Neural-network predictions for real and hypothetical materials (not calculations)

We ran ML-r2SCAN+rVV10 with HSE06 band edges on a tin (100) coating on lead(II) oxide (001) (litharge type) and found that its electron barrier height is 1.00 eV.
When a platinum (001) coating on boron oxide (01−11) (trigonal boria type) is calculated with ML-r2SCAN+rVV10 with HSE06 band edges, the electron barrier height is 4.12 eV.
We ran ML-r2SCAN+rVV10 with HSE06 band edges on a titanium nitride (001) coating on indium oxide (0001) (corundum structure) and found that its electron barrier height is -0.74 eV.
We ran ML-r2SCAN+rVV10 with HSE06 band edges on Re(0001) on HfO2(−111) (baddeleyite structure) and found that its electron barrier height is 2.03 eV.
We ran ML-r2SCAN+rVV10 with HSE06 band edges on a cerium (001) coating on potassium bromide (001) (rock salt type) and found that its electron barrier height is 0.96 eV.
When a CuAu (101) coating on lanthanum oxybromide (001) (matlockite type) is calculated with ML-r2SCAN+rVV10 with HSE06 band edges, the electron barrier height is 1.77 eV.
When a tantalum (110) coating on lithium niobate (11−20) (lithium niobate type) is calculated with ML-r2SCAN+rVV10 with HSE06 band edges, the electron barrier height is 0.77 eV.
When Pt(001) on Li2O(111) (antifluorite structure) is calculated with ML-r2SCAN+rVV10 with HSE06 band edges, the electron barrier height is 4.66 eV.